crystal	space group	system	theory	remark	result
BaLa2TiN4	Cmcm	(100) surface	ML-r2SCAN	-	VBM depth below vacuum 2.7 eV
orthorhombic Ti3Ir2Cu	Cmmm	neutral Cu-site vacancy, Cu-rich	ML-r2SCAN	-	defect formation enthalpy ΔHf 0.9 eV
monoclinic Zn2PdF8	P2/c	-	ML-r2SCAN	without LO-TO splitting	highest Γ-point phonon frequency 627 1/cm
ZnxCd1−xSe (x = 0.625)/Zn0.125Cd0.25Mg0.625Se interface, (001) orientation, at the in-plane lattice constant of InP	-	-	ML-HSE06 with spin–orbit coupling	this method failed a lab check	conduction band step from Zn0.625Cd0.375Se to Zn0.125Cd0.25Mg0.625Se 0.4 eV